Estimates for ideal, clean interfaces

VTc(111)/CuAl(001) interface
functional: estimated r2SCAN+rVV10
work of interfacial separation: 4.54 J/m^2

TlErS2(0001)/RbHoS2(0001) interface
functional: estimated r2SCAN+rVV10
work of interfacial separation: 0.73 J/m^2

TiB(101)/Mo(110) interface
functional: estimated r2SCAN+rVV10
work of interfacial separation: 4.88 J/m^2

Au(111)/Ta5Si3(110) interface
functional: estimated r2SCAN+rVV10
work of interfacial separation: 3.53 J/m^2

PtSn(10-10)/CaZnF4(101) interface
functional: estimated r2SCAN+rVV10
remark: this method failed a lab check: work of separation
work of interfacial separation: 0.76 J/m^2

Mo(110)/ZnSiAs2(101) interface
functional: estimated r2SCAN+rVV10
remark: this method failed a lab check: work of separation
work of interfacial separation: 2.31 J/m^2

interface between Ce(111) and fluorite-structured PbF2(110)
functional: estimated r2SCAN+rVV10
remark: this method failed a lab check: a work of adhesion's change between two substrates
work of separation (WoS): 2.17 J/m^2

CaZrO3(001)/Ga2AsP(100) [zincblende (110)] interface
functional: estimated r2SCAN+rVV10
work of interfacial separation: 1.22 J/m^2

Ti3Se4(10-10)/BaSnO3(110) interface
functional: estimated r2SCAN+rVV10
remark: this method failed a lab check: work of separation
work of interfacial separation: 1.98 J/m^2

P-3m1 BaMg2P2(0001) on F-43m ZnTe(111)B
functional: estimated r2SCAN+rVV10
work of interfacial separation: 0.87 J/m^2

P4/mmm FePt(001) on Cmcm Pd3Te2(021)
functional: estimated r2SCAN+rVV10
work of interfacial separation: 3.43 J/m^2

Ti5Al2C3(0001)/ferroelectric orthorhombic ZrO2(110) interface
functional: estimated r2SCAN+rVV10
remark: this method failed a lab check: work of separation
work of interfacial separation: 2.76 J/m^2